Predictions of a model fitted to DFT.

| crystal | symmetry | functional | result |
|---|---|---|---|
| SmAuSn | P-62m | ML-r2SCAN+rVV10 | atomisation energy per atom 4.76 eV/atom |
| Ca1 Ga1 In5 (1 0 0) surface | P4/mmm, no. 123 | ML-r²SCAN | azimuthally averaged tensile surface stress 1.20 N/m |